{"formula": "Co2Si on H-terminated diamond(111)", "xc": "ML-r2SCAN meta-GGA", "interface energy [J/m²]": 1.20}
{"formula": "β-(Al0.25Ga0.75)2O3/β-Al1.25In0.25Ga0.5O3 heterojunction on a (001) β-Al0.75Ga1.25O3 substrate", "xc": "an ML model of a dielectric-dependent hybrid + SOC", "remark": "this method failed a lab check", "hole barrier from the first layer into the second [eV]": 0.19}
{"formula": "amorphous B0.76Si0.15Hf0.09OxNy (N/(N+O) = 0.5)", "xc": "ML-r²SCAN with HSE06's shift", "remark": "a learned potential made the glass; this method failed a lab check", "estimated Tauc gap [eV]": 4.42}
{"formula": "scandium titanium nitride Sc3Ti6N8", "sg": "#162", "xc": "ML-r2SCAN meta-GGA", "formation energy [eV/atom]": -1.95}
{"formula": "ZrIr2/InAlP2(001) contact", "xc": "ML-r2SCAN meta-GGA", "interface energy [J/m²]": 0.42}
{"formula": "Y-Ga-Al compound Y3Ga9Al2", "sg": "#71", "case": "(121) face", "xc": "ML-r2SCAN meta-GGA", "surface energy [J/m2]": 0.84}
{"formula": "cubic ZrO2(110) deposited on orthorhombic BaTiO3(100)", "xc": "ML-r²SCAN+rVV10 with HSE06 band edges", "valence offset (film less substrate) [eV]": -0.03}
{"formula": "amorphous B48Cr6Fe46", "xc": "ML-r2SCAN meta-GGA", "remark": "a learned potential made the glass", "formation energy [eV/atom]": -0.02}
{"formula": "SrCaLa2O2F6", "sg": "#160", "xc": "ML-r²SCAN, quasi-harmonic to first order", "mean linear thermal expansion at 300 K by r2SCAN [10⁻⁶/K]": 16.6}
{"formula": "RuO(NO3)2", "sg": "#14", "case": "Sr_O center", "xc": "ML-HSE06 hybrid DFT", "remark": "further charges may be stable", "transition level above valence band (+1/0) [eV]": 1.51}
{"formula": "HfZrSc8MnP6", "sg": "P2/m", "xc": "ML-r2SCAN meta-GGA", "plasma frequency [eV]": 1.95}
{"formula": "O15H10Br4Al2", "sg": "P-1", "xc": "ML-r²SCAN+rVV10", "mean electron effective mass [m_e]": 4.1}
{"formula": "ruthenium iron germanide RuFeGe2", "sg": "#4", "case": "(10-1) face", "xc": "ML-r2SCAN meta-GGA", "work function [eV]": 4.72}
{"formula": "Re(0001) on SiO2(0001) (quartz structure)", "xc": "ML-r²SCAN+rVV10 with HSE06 band edges", "electron barrier [eV]": 2.69}
{"formula": "amorphous Ge8S25Sb67", "xc": "ML-r²SCAN+rVV10", "remark": "a learned potential made the glass", "formation energy [eV/atom]": 0.01}
{"formula": "Sr3O2Se", "sg": "#139", "xc": "ML-DD-r²SCANH with spin-orbit coupling", "estimated band gap [eV]": 4.52}
{"formula": "Ba-Ca-Cu-Ni compound Ba12Ca18Cu5Ni5", "sg": "#6", "case": "(101) face", "xc": "an ML model of the study of adsorption in HSE06+D4 (starting from r²SCAN's structures)", "adsorption energy of OH by HSE06+D4 [eV]": -2.37}
{"formula": "GaN/In0.125Al0.5Ga0.375N heterojunction on a (10−10) Al0.1875Ga0.8125N substrate", "xc": "ML-HSE06 + SOC", "remark": "this method failed a lab check", "hole barrier from the first layer into the second [eV]": 0.20}
{"formula": "Hf impurity in Cu at T = 700 K", "xc": "ML-r2SCAN meta-GGA", "free energy of segregation to grain boundaries [eV]": -0.84}
{"formula": "calcium ruthenium silicide Ca4Ru7Si6", "sg": "#229", "case": "(321) face", "xc": "ML-r2SCAN meta-GGA", "surface energy [J/m2]": 1.48}
{"formula": "magnesium germanide MgGe6", "sg": "#63", "case": "(100) face", "xc": "ML-r2SCAN meta-GGA", "work function [eV]": 4.45}
{"formula": "lithium scandium hafnium nitride Li2ScHfN3", "sg": "#14", "xc": "ML-r2SCAN meta-GGA", "formation energy [eV/atom]": -1.56}
{"formula": "cubic Li2AgSb(110) contacted by pyrite-type PdSb2(110)", "xc": "ML-r²SCAN+rVV10 with HSE06 band edges", "remark": "this method failed a lab check", "electron barrier [eV]": 1.06}
{"formula": "1L MoSSe (S side down) on a TiS2 electrode", "xc": "ML-r²SCAN+rVV10 with HSE06 band edges", "remark": "this method failed a lab check", "electron barrier [eV]": 1.40}
{"formula": "RbBiSiO4", "sg": "#159", "xc": "ML-HSE06 hybrid DFT", "estimated band gap [eV]": 4.91}
{"formula": "amorphous Al0.87Mg0.07Y0.06O1.465", "xc": "an ML model of a learned potential", "density [g/cm³]": 3.10}
{"formula": "amorphous As25S69Te6", "xc": "ML-r²SCAN+D3", "remark": "a learned potential made the glass", "formation energy [eV/atom]": 0.02}
{"formula": "KTa0.25Nb0.75O3/LaAl0.25Sc0.75O3 heterojunction on a (001) LaScO3 substrate", "xc": "an ML model of a dielectric-dependent hybrid + SOC", "remark": "this method failed a lab check", "hole barrier from the first layer into the second [eV]": 0.21}
{"formula": "Ag3HSe2O8", "sg": "#2", "xc": "ML-HSE06 hybrid DFT", "estimated band gap [eV]": 2.62}
{"formula": "HfSiO4 with a V overlayer", "xc": "ML-r2SCAN meta-GGA", "remark": "a learned potential made the glass; this method failed a lab check", "effective work function [eV]": 4.08}
{"formula": "Y2CaGa2", "sg": "P4/mbm", "xc": "ML-r2SCAN meta-GGA", "estimated band gap [eV]": 0.00}
{"formula": "strontium manganese cobalt germanide Sr3Mn5CoGe6", "sg": "#12", "xc": "ML-r2SCAN meta-GGA", "mean linear thermal expansion at 300 K [ppm/K]": 15.7}